Surrogate-model predictions

compound & space group & system & theory & remark & result \\
\hline
α-Al2O3 & - & Al monovacancy immediately neighbouring one Be atom in place of a host Al atom & ML-HSE06 & shallow levels aren't counted & transition level above valence band (+3/+2) 0.02 eV \\
wurtzite GaN & - & F_N-Ni_i complex & ML-HSE06 & shallow levels aren't counted & transition level above valence band (+3/+2) 0.38 eV \\
MgO & Fm-3m & Mn on the Mg site paired with an extra, interstitial Co atom & ML-predicted HSE06 & shallow levels aren't counted & +4/+3 level relative to the VBM 0.71 eV \\
rutile SnO2 & - & 1NN complex of substitutional N on the O site with Ca substituting for Sn & estimated HSE06 & - & binding energy evaluated at the conduction band's bottom -0.5 eV \\
h-BN & P63/mmc & Ga occupying one B site immediately neighbouring the B monovacancy & surrogate HSE06 & shallow levels aren't counted & E(0/-1) − E_VBM 2.27 eV \\
zinc-blende GaSb & F-43m & interstitial lithium beside an antimony vacancy & ML-predicted HSE06 & - & binding energy evaluated at the valence band's top 0.38 eV \\
crystalline InGaZnO4, with Ga and Zn ordered in rows & - & complex of Ti in place of one In atom and a Mn atom at an interstitial site & estimated HSE06 & - & pair binding energy at total charge +3 -0.6 eV \\
C & Fd-3m & +2 state of Ba on C moving with a neighbouring V_C, diamond-cubic & ML-predicted r2SCAN & - & long-range migration barrier 9.04 eV \\
zinc-blende ZnS & - & C_i-O_i pair & surrogate HSE06 & - & binding energy in the neutral charge state 1.86 eV \\
SiC & F-43m & Mg_C + V_C complex with charge +2, 3C & surrogate HSE06 & - & kinetic barrier to long-range diffusion 5.51 eV \\
cubic CdTe & - & sodium substituting for cadmium next to a Sn_Cd substitution & ML-predicted HSE06 & - & binding energy of the pair in charge state -1 0.12 eV \\
Rh & Fm-3m & silver migration by the vacancy mechanism, fcc, on Rh's site, paired with a vacancy of Rh & ML-predicted r2SCAN & - & activation energy for migration 1.82 eV \\